# Properties predicted by machine learning

ML-r²SCAN+rVV10 with HSE06 band edges run on Na(110) deposited on ZnTiO₃(0001) finished: electron barrier = 0.77 eV
ML-r²SCAN+rVV10 with HSE06 band edges run on Bi(0001) deposited on KMgF₃(110) finished: electron barrier = 3.63 eV
ML-r²SCAN+rVV10 with HSE06 band edges run on Mo(110) deposited on ScPO₄(100) finished: electron barrier = 1.97 eV
ML-r²SCAN+rVV10 with HSE06 band edges run on AgMg(110) deposited on PbWO₄(001) finished: electron barrier = 0.86 eV